- Ag2MgSnS4 (I-42m): ML-r2SCAN conduction-band effective mass 0.210 mₑ
- trigonal SrSiTeO6 (P312), Te diffusion via vacancies, ion charge: 2, path: the easiest: ML-r²SCAN on a learned potential's paths activation energy for migration 2.37 eV
- LaOF(101) with a RbErS2(0001) overlayer: ML-r²SCAN+rVV10 (remark: this method failed a lab check) work per unit area to separate the interface into two free surfaces 0.22 J/m2
- cubic Hf6AgHg(2 1 0) surface (Pm-3): ML-r²SCAN+rVV10 vacuum work function 3.97 eV
- cubic Ni20InSn2B6 (Fm-3m): ML-r2SCAN ΔHf -0.25 eV per atom
- orthorhombic LuBeAlO4 (Pnma): ML-r2SCAN εs 11.4
- crystalline IrCa on amorphous Al2O3 with 7 O/nm² between them: ML-r2SCAN (remark: a learned potential made the glass; this method failed a lab check) gate electrode EWF 3.69 eV
- orthorhombic Mn3Cr2SO9 (Pbam): ML-r2SCAN (remark: without LO-TO splitting) highest Γ-point phonon frequency 889 1/cm
- MgAl2SiP4 (I-4): ML-r2SCAN average LTC at 300 K excluding isotope scattering, from r2SCAN Boltzmann transport calculations 39 W/m-K
- orthorhombic Pt5Ga3 (Cmmm), neutral Pt-site vacancy, Pt-rich regime: ML-r2SCAN ΔEf 0.58 eV
- a-Se0.6Sb0.24Ti0.16: ML-r2SCAN (remark: a learned potential made the glass) static k value 25.7
- monoclinic CoAl2Cl8 (C2/c): ML-r²SCAN+U+rVV10 (remark: without LO-TO splitting) highest Γ-point phonon frequency 547 1/cm
- monoclinic UPbSCl5(0 0 1) surface (C2/m): ML-r²SCAN+rVV10 surface energy per unit area 0.16 J/m2
- a-Hf0.4Ti0.33Al0.27O1.86: ML-r²SCAN+rVV10 (remark: a learned potential made the glass) Young's modulus 143 GPa
- triclinic Sr2Zr5N8 (P-1): ML-HSE06 predicted bandgap 1.90 eV
- monoclinic AgMg2InS4 (Cm), Ag antisite on the Mg site: ML-r²SCAN+rVV10 with HSE06 band edges (remark: further charges may be stable) (0/−) acceptor level above the valence band 0.62 eV